Estimates, from a fitted model

# ML-estimated direct gap [eV]; ML-estimated ε_0; ML-estimated Debye temperature Θ_D [kelvin]; ML-estimated energy gap [eV]; ML-estimated thermal conductivity [W/(m K)]
InCuZrSe3: 0.88, 33.6, 206, 0.75, 1.13
TaTl12Sb3Se4S12: 1.79, 30.0, 123, 1.59, 0.297
S3Fe2: 0.99, 16.9, 376, 0.82, 5.1
Tl0.95Pb0.05Cr5S8: 1.11, 16.5, 316, 0.97, 1.76
CdSiSbP: 1.58, 13.6, 270, 1.53, 4.80
Fm-3m Cs2AgBiBr3.75Cl2.25: 2.89, 12.0, 142, 2.43, 0.348
SrNdCuSe3: 2.18, 14.0, 228, 1.99, 1.26
BaCu3Pt4O12: 1.01, 14.0, 347, 0.92, 5.2
BAl3Si3 (P6_3cm, No. 185): 1.50, 19.8, 556, 1.12, 9.3
GdO0.03N0.97: 1.25, 45.1, 431, 1.38, 7.6
WO2.7S0.3: 2.18, 25.5, 311, 2.30, 4.91
Ga7Sb3P4: 1.58, 13.6, 347, 1.47, 11.6
Zr0.95Co0.05Se2: 1.20, 37.6, 216, 1.04, 4.86
K3ScCl6: 5.78, 6.4, 226, 5.25, 1.42
NbRhS4: 0.94, 18.9, 295, 0.95, 10.5
MnCu2ScTe4: 1.00, 14.3, 188, 0.75, 1.76